Estimated by a model fitted to DFT

R-3m B6P(0001) on P63/mmc WSe2(0001) | ML-predicted r2SCAN+rVV10 | work of separation 0.78 J/m²